Estimated by a model fitted to DFT

Formula & Theory & Remark & Work of separation [J/m²] \\
\hline
SrAu$_2$O$_4$(112) covered by BaAu$_2$O$_4$(112) & estimated r²SCAN+rVV10 & - & 1.97 \\
Ca(001) on Ti-ended Ti3AlC2(0001) (312 MAX structure) & estimated r²SCAN+rVV10 & this method has passed no lab check, and failed one on pairs that react & 1.98 \\
Pm-3m HfRu(110) on F-43m TmNiSb(110) & estimated r²SCAN+rVV10 & this method failed a lab check: work of separation & 3.39 \\
Ta(110)/Si$_2$N$_2$O(110) stack & estimated r²SCAN+rVV10 & this method failed its lab check & 2.64 \\
NbAs(001) covered by hexagonal Co(10$\bar{1}$1) & estimated r²SCAN+rVV10 & - & 4.45 \\
MgSe(100) covered by Cs(100) & estimated r²SCAN+rVV10 & this method failed a lab check: work of separation & 0.49 \\
Pm-3m HoTl(100) on Pm-3m TbHg(100) & estimated r²SCAN+rVV10 & - & 3.31 \\
In(101) on CoSi2(111) (fluorite structure) & estimated r²SCAN+rVV10 & this method has passed no lab check, and failed one on pairs that react & 1.83 \\
RbHoSe$_2$(11$\bar{2}$0) covered by MnGa(001) & estimated r²SCAN+rVV10 & this method failed a lab check: work of separation & 1.39 \\
I4/mmm Hf3Te2(001) on Im-3m Nb(100) & estimated r²SCAN+rVV10 & - & 1.62 \\
Zr(0001)/Ta$_2$O$_5$(110) stack & estimated r²SCAN+rVV10 & this method failed a lab check: a work of adhesion's change between two substrates & 2.53 \\
ScBO$_3$(10$\bar{1}$4) covered by Rb$_2$SnCl$_6$(100) & estimated r²SCAN+rVV10 & - & 0.25 \\
Zr$_5$Te$_6$(10$\bar{1}$1) covered by RuAl(110) & estimated r²SCAN+rVV10 & - & 1.93 \\
V(100) covered by Zr$_2$Si(001) & estimated r²SCAN+rVV10 & - & 4.64 \\
Cmcm ZrSi2(001) on P-4m2 Si3Ge(112) [diamond structure (110)] & estimated r²SCAN+rVV10 & this method failed a lab check: work of separation & 1.95 \\
Pm-3n Mo3Ga(110) on P-4m2 AlInAs2(112) [zincblende (110)] & estimated r²SCAN+rVV10 & this method failed a lab check: work of separation & 2.99 \\